Estimated by a model fitted to DFT

At the surrogate r2SCAN+rVV10 level, a R$\bar{3}$m KTbS$_2$(10$\bar{1}$4)/P4mm BaTiO$_3$(110) stack shows a work of separation of 0.78 J/m².
According to surrogate r2SCAN+rVV10, a P6$_3$/mmc AuSn(10$\bar{1}$0)/R$\bar{3}$m Bi$_2$GeTe$_4$(0001) stack (remark: this method failed a lab check: work of separation) has a work of separation of 0.44 J/m².
According to surrogate r2SCAN+rVV10, a P6$_3$/mmc Dy(10$\bar{1}$0)/P6$_3$/mmc Be(0001) stack has a work of separation of 2.75 J/m².
According to surrogate r2SCAN+rVV10, Fm-3m Pd(100) on Fm-3m PbS(100) (remark: this method failed a lab check: work of separation) has a work of separation of 2.09 J/m².
According to surrogate r2SCAN+rVV10, a Pm$\bar{3}$m YAg(100)/I4/mmm Ca$_4$Sb$_2$O(001) stack (remark: this method failed a lab check: work of separation) has a work of separation of 1.02 J/m².
At the surrogate r2SCAN+rVV10 level, Cmce Ga(001) on R-3m Sr2NI(11-20) (remark: this method failed a lab check: work of separation) shows a work of separation of 1.1 J/m².
At the surrogate r2SCAN+rVV10 level, a P2$_1$/m MoTe$_2$(001)/P$\bar{3}$m1 TiSe$_2$(0001) stack shows a work of separation of 0.35 J/m².
At the surrogate r2SCAN+rVV10 level, a Fm$\bar{3}$m NbN(100)/P6/mmm SrPd$_5$(10$\bar{1}$0) stack shows a work of separation of 2.79 J/m².